Learned estimates of DFT results for known or invented materials (not simulated directly):

Compound  Symmetry  System  Theory  Ionization energy [eV]
BaCa3Se4  P63/mmc  (30-31) surface  ML-r²SCAN+rVV10  4.6